Estimates for ideal, clean interfaces

TmTl(100)/ThRh3(110) junction by ML-estimated r2SCAN+rVV10 -> work of separation 4.2 J m⁻²
trigonal La2O3(0001)/SrSb2O6(10-11) junction by ML-estimated r2SCAN+rVV10 -> work of separation 1.53 J m⁻²
I4/mcm Ir3Si(110) on C2/m TaTe2(20-1) by ML-estimated r2SCAN+rVV10 -> work of separation 1.82 J m⁻²
Ti4O5(001)/CaTe(100) junction by ML-estimated r2SCAN+rVV10 (remark: this method failed a lab check: work of separation) -> work of separation 0.85 J m⁻²
TiO(201)/ScSb(100) junction by ML-estimated r2SCAN+rVV10 -> work of separation 1.78 J m⁻²
Li2Te(111)/CaMg2Sb2(0001) junction by ML-estimated r2SCAN+rVV10 -> work of separation 0.93 J m⁻²
BeAl2O4(100)/SrAgP(10-12) junction by ML-estimated r2SCAN+rVV10 -> work of separation 2.23 J m⁻²
interface between CuZn(110) and AlF3(10−10) by ML-estimated r2SCAN+rVV10 (remark: this method failed a lab check: a work of adhesion's change between two substrates) -> work of separation 0.22 J m⁻²
ZnGeAs2(101)/monoclinic Ga2O3(100) junction by ML-estimated r2SCAN+rVV10 -> work of separation 0.38 J m⁻²
Ti2AlN(0001)/CaNb2O6(100) junction by ML-estimated r2SCAN+rVV10 (remark: this method failed a lab check: work of separation) -> work of separation 0.48 J m⁻²
Fm-3m Au(100) on Fm-3m La(111) by ML-estimated r2SCAN+rVV10 -> work of separation 3.09 J m⁻²
PtSe2(0001)/Rh2P(111) junction by ML-estimated r2SCAN+rVV10 -> work of separation 1.56 J m⁻²